Estimated by a model fitted to DFT

o-HfO2 [Pca21], fluorine in place of one oxygen atom paired with a manganese interstitial by ML-predicted HSE06 (remark: shallow levels aren't counted) => -3/-4 thermodynamic level (from VBM) 5.76 eV
AlAs [F-43m], Be migration by the interstitial mechanism, zinc-blende, charge +2 by ML-predicted r2SCAN => migration barrier 0.46 eV
Hf0.5Zr0.5O2 in hafnia's polar orthorhombic form, with Hf and Zr in alternate (001) planes, vacancy of Zr next to interstitial N by estimated HSE06 => defect-pair binding energy for v_Zr(-4) + N_i(+2) → v_Zr–N_i(-2) 3.75 eV
2H-MoS2 [P63/mmc], interstitial K atom directly beside W at a site normally held by Mo by ML-predicted HSE06 => binding energy (positive if they attract) (between neutral defects) -0.07 eV
wurtzite GaN, As substituting for N and the Cu interstitial on neighbouring sites by ML-estimated HSE06 => binding energy (positive if they attract) (As_N(0) + Cu_i(+2) → As_N–Cu_i(+2)) 0.38 eV
diamond, first-neighbour pair formed by substitutional Co on the C site and one B atom in place of a host C atom by estimated HSE06 => energy released by the reaction B_C(-1) + Co_C(-1) → B_C–Co_C(-2) -1.74 eV
crystalline InGaZnO4, with Ga and Zn ordered in rows, complex of the As_O substitutional defect and a single W atom replacing In at nearest-neighbour separation by ML-estimated HSE06 => binding energy of the pair in charge state +8 -2.86 eV
rutile GeO2, N_O-Ti_Ge complex by ML-HSE06 (remark: shallow levels aren't counted) => transition level for +5/+3 relative to the VBM 0.33 eV
β-Ga2O3, Ge_Ga substitutional defect paired with substitutional C on the O site at nearest-neighbour distance by ML-estimated HSE06 (remark: shallow levels aren't counted) => ε(+1/0) − E_V 3.14 eV
diamond cubic Si [Fd-3m], nearest-neighbour pair of the In_Si substitutional defect and a single Cu atom replacing Si by ML-predicted HSE06 (remark: shallow levels aren't counted) => +1/0 charge-state transition energy above the VBM 0.01 eV
α-Al2O3, nearest-neighbor pair of niobium replacing an aluminum atom and germanium in place of one aluminum atom by estimated HSE06 => energy released by the reaction Ge_Al(+1) + Nb_Al(0) → Ge_Al–Nb_Al(+1) 0.23 eV
wurtzite BeO, interstitial Cu in charge state +2 by ML-r2SCAN => migration barrier 0.97 eV